Estimated by a model fitted to DFT

Calculations on a titanium atom occupying a molybdenum site beside tellurium substituting for sulfur in 2H-MoS2 (P63/mmc) with ML-predicted HSE06 (remark: shallow levels aren't counted) yield a transition level above valence band (-1/-2) of 0.72 eV.

With surrogate HSE06, we obtain for a complex of W replacing a Ga atom and substitutional Zr on the Ga sublattice in wurtzite GaN (remark: shallow levels aren't counted) a +2/+1 thermodynamic level (from VBM) of 2.43 eV.

Calculations on a nearest-neighbor pair of P replacing a N atom and Cd in place of one Al atom in wurtzite AlN with ML-predicted HSE06 (remark: shallow levels aren't counted) yield an energy of the 0/-1 transition above the valence band top of 1.99 eV.

With ML-HSE06, we obtain for the La_Si substitutional defect and a single F interstitial side by side in SiGe, ordered as zinc blende (the real alloy is random) (remark: shallow levels aren't counted) a ε(0/-1) above the valence band maximum of 0.62 eV.

With ML-estimated HSE06, we obtain for the 1NN complex of one Mg atom in place of a host Zr atom with Cu occupying one Zr site in Hf0.5Zr0.5O2 in hafnia's polar orthorhombic form, with Hf and Zr in alternate (001) planes a binding energy of the -2 complex of 0.94 eV.

Calculations on mobile interstitial Ru with charge +1 in tetragonal ZrO2 with ML-HSE06 yield a kinetic barrier to long-range diffusion of 2.23 eV.

Calculations on the Ru interstitial with charge +2 in HfO2 (monoclinic) with estimated HSE06 yield an energy barrier for diffusion (excluding formation) of 3.88 eV.

Calculations on F on O's site next to O on Al's site in alpha-Al2O3 (R-3c) with estimated HSE06 yield a binding energy (positive if they attract) (F_O(-1) + O_Al(-3) → F_O–O_Al(-4)) of 4.78 eV.

Calculations on a nearest-neighbor pair of a Sc_Ga substitution and Cd in place of one Ga atom in crystalline InGaZnO4, with Ga and Zn ordered in rows with ML-estimated HSE06 yield a binding energy of the complex formed via Cd_Ga(0) + Sc_Ga(0) → Cd_Ga–Sc_Ga(0) of 0.07 eV.

Calculations on a nearest-neighbor pair of an O atom occupying a F site and an In atom occupying a Ca site in CaF2 (Fm-3m) with ML-estimated HSE06 yield an association energy for In_Ca(+1) + O_F(0) → In_Ca–O_F(+1) of 0.34 eV.

Calculations on a nearest-neighbor pair of a Mn_i interstitial and Li at a Ga site in β-Ga2O3 (C2/m) with ML-estimated HSE06 (remark: shallow levels aren't counted) yield a ε(0/-1) − E_V of 3.67 eV.

With surrogate r2SCAN, we obtain for Lu migration by the vacancy mechanism in SnO2 (P42/mnm) (rutile, on Sn's site, paired with a vacancy of Sn, charge -5) a hopping barrier for long-range diffusion of 3.01 eV.

With ML-HSE06, we obtain for a nearest-neighbor pair of substitutional Sr on the Zn sublattice and Ag on the Zn site in zincite (ZnO) a binding energy in the neutral charge state of 0.1 eV.

Calculations on Na_In–V_In pair in the -5 charge state in bixbyite In2O3 with surrogate r2SCAN yield an energy barrier for diffusion (excluding formation) of 1.93 eV.

Calculations on the Ag_Si-Li_i complex in silicon with estimated HSE06 (remark: shallow levels aren't counted) yield an energy of the +1/0 transition below the conduction band bottom of 0.78 eV.

With ML-estimated r2SCAN, we obtain for Sc(C) diffusing via V(C), q = +1 in SiC (F-43m) (3C) a migration enthalpy of 6.26 eV.

Calculations on the Sc_Ga-V_P pair in zinc-blende GaP with ML-predicted HSE06 yield a binding energy (positive if they attract) (Sc_Ga(0) + v_P(+1) → Sc_Ga–v_P(+1)) of 0.51 eV.

Calculations on vacancy-assisted Ga on O sites (with V_O) in the +1 charge state in HfSiO4 (zircon-type) with ML-predicted r2SCAN yield a migration barrier of 3.34 eV.

Calculations on migration of interstitial C in GaAs (F-43m) (zinc-blende, charge -2) with ML-predicted r2SCAN yield a migration barrier of 1.04 eV.

With ML-HSE06, we obtain for Be on the Zr site next to Ge replacing a Zr atom in zircon, ZrSiO4 (remark: shallow levels aren't counted) a transition level for 0/-1 relative to the VBM of 1.27 eV.

Calculations on a complex of substitutional rhenium on the silicon sublattice and interstitial chromium in α-quartz SiO2 (P3221) with ML-HSE06 yield a reaction energy gain for Re_Si(+2) + Cr_i(+2) → Re_Si–Cr_i(+4) of -2.41 eV.

Calculations on the 1NN complex of the Ga-on-Y substitution with the Te_O substitutional defect in C-type Y2O3 with estimated HSE06 (remark: shallow levels aren't counted) yield an energy of the 0/-2 transition below the conduction band bottom of 0.59 eV.

With surrogate HSE06, we obtain for a Be atom at an interstitial site beside a F atom occupying an O site in orthorhombic Si2N2O a binding energy (positive if they attract) (F_O(+1) + Be_i(+2) → F_O–Be_i(+3)) of -1.43 eV.

With estimated HSE06, we obtain for substitutional I on the N sublattice next to a B vacancy in h-BN (P63/mmc) a binding energy (positive if they attract) (I_N(+2) + v_B(0) → I_N–v_B(+2)) of 5.59 eV.